Every entry in this file is a machine-learned estimate of what the listed functional would return, not a calculated or measured result. Some random noise has been added.

Based on ML-predicted HSE06, the binding energy (separated minus paired, all defects neutral) for a single W interstitial and one Be atom in place of a host Si atom in adjacent positions in the SiGe lattice is estimated at about 2.0 eV.
ML-predicted HSE06 predicts the interstitial binding energy (relative to the existing neutral cluster and a distant neutral interstitial, positive if bound) for a monovacancy with two P substituted in its first shell in germanium after capturing S at an interstitial site to be 2.4 eV.
Entry for a pair of adjacent defects in SiGe, ordered as zinc blende (the real alloy is random) comprising Nb substituting for Si and substitutional Hf on the Si site: ML-predicted HSE06 neutral-pair binding energy (positive when the pair is more stable than its separate neutral parts) = 0.4 eV.
What does ML-predicted HSE06 give for the neutral binding energy (referenced to the two isolated neutral defects, positive if pairing is favoured) of the nearest-neighbour configuration of substitutional Al on the Ge site and the S_i defect in SiGe, ordered as zinc blende (the real alloy is random)? 0.8 eV.
Result for the Sc-on-Si substitution immediately neighbouring Pd at an interstitial site in SiGe (F-43m), ML-predicted HSE06 level, association energy (energy released on pairing, with all species neutral): 1.6 eV.
